Learned estimates of DFT results for possibly hypothetical materials (not first-principles results):

[ML-DFT-r2SCAN] Zr2FePdBi2 (#122): electron polaron mass = 1.01 m_e
[ML-r2SCAN+rVV10 and r2SCAN] LiScIn2Sb2Te2Se3 (#8): electron polaron mass = 0.47 m_e
[ML-DFT-r2SCAN] ilmenite KSbO3: electron polaron mass = 0.66 m_e
[ML-DFT-r2SCAN] Rb2Ti(IO3)6 (P21212): electron polaron mass = 5.9 m_e
[ML-DFT-r2SCAN] Mg3Sn8Pt2O23 (#4): electron polaron mass = 0.49 m_e
[ML-DFT-r2SCAN] Sn7GePb3Au2O23 (#1): electron polaron mass = 1.24 m_e
[ML-DFT-r2SCAN] Rb2Be2Ge2O7 (#34): electron polaron mass = 0.91 m_e
[ML-DFT-r2SCAN] Bi4Sb2O11 (#2): electron polaron mass = 2.45 m_e